Estimates, from a fitted model

For each compound: ML-estimated shear modulus [GPa]; ML-estimated Debye θ [K]; ML-estimated formation enthalpy [eV/at.]; ML-estimated bulk modulus K [GPa]
ZnN$_{2}$: 36, 415, 0.12, 80
Sc$_{2}$Te$_{2}$O$_{9}$: 80, 540, -2.25, 163
CsBaF3: 16, 220, -3.64, 36.6
Na$_{2}$CuGeO$_{4}$: 26, 386, -1.75, 68
Mg2Si0.49Sn0.5Bi0.0094P0.0006: 40, 428, -0.24, 48.1
Rh$_{2}$Si$_{2}$O$_{7}$: 90, 586, -2.05, 161
Si0.98Sn0.02 (Fd-3m): 61, 597, -0.05, 93
MgNi (Pm$\bar{3}$m): 40, 396, -0.15, 87
LuNi$_{4}$Ag: 63, 323, -0.29, 152
HoPd2B2C: 65, 341, -0.55, 183
Sb$_{0.1}$Al$_{0.9}$: 30, 362, -0.04, 72
CaSn$_{0.99}$Ti$_{0.01}$O$_{3}$ (Pnma): 90, 559, -2.62, 167
CuSi$_{2}$S$_{4}$: 19, 305, -0.68, 37.9
PtBr$_{4}$: 8, 126, -0.36, 16.3
Co1.8Sn0.85Ge0.15: 67, 346, -0.06, 168
Tl$_{2}$V$_{3}$Cr$_{5}$O$_{19}$: 40, 385, -2.08, 70